Surrogate-model predictions

C2/m Pt3Si(10-1) deposited on Fm-3m Mg2Si(110); ML-estimated r²SCAN+rVV10 (remark: this method failed a lab check: work of separation); ideal work of separation: 2.87 J/m²
Fm-3m Al(111) deposited on Cmcm Ca3VN3(010); ML-estimated r²SCAN+rVV10 (remark: this method failed a lab check: work of separation); ideal work of separation: 1.22 J/m²
Pm-3m LaMg(100) on P6/mmm ScB2(10-11); ML-estimated r²SCAN+rVV10; ideal work of separation: 2.14 J/m²
Fm-3m Co(100) deposited on P-3m1 SrMg2Bi2(10-11); ML-estimated r²SCAN+rVV10 (remark: this method failed a lab check: work of separation); ideal work of separation: 1.45 J/m²
I4_1/amd TiO2(101) deposited on P2/c InNbO4(110); ML-estimated r²SCAN+rVV10; ideal work of separation: 1.19 J/m²
Cmcm Pd3Te2(010) deposited on I4/mmm La2BiO2(103); ML-estimated r²SCAN+rVV10; ideal work of separation: 1.28 J/m²
Pm-3m TiRu(111) deposited on P4_2/mnm CoGa3(111); ML-estimated r²SCAN+rVV10; ideal work of separation: 4.33 J/m²
Fm-3m Ni(110) deposited on I4/mcm Zr2Ni(101); ML-estimated r²SCAN+rVV10; ideal work of separation: 4.55 J/m²
Pa-3 PtAs2(100) deposited on P4/nmm NdSF(001); ML-estimated r²SCAN+rVV10; ideal work of separation: 0.74 J/m²
Pm-3n Nb3Au(100) deposited on P6_3mc AlN(11-20); ML-estimated r²SCAN+rVV10 (remark: this method failed a lab check: work of separation); ideal work of separation: 3.17 J/m²
P6_3/mmc V2AlC(0001) deposited on P-3m1 Ag2F(01-11); ML-estimated r²SCAN+rVV10; ideal work of separation: 3.32 J/m²
Fd-3m YNi2(110) deposited on Cmcm CsCuO(100); ML-estimated r²SCAN+rVV10 (remark: this method failed a lab check: work of separation); ideal work of separation: 1.54 J/m²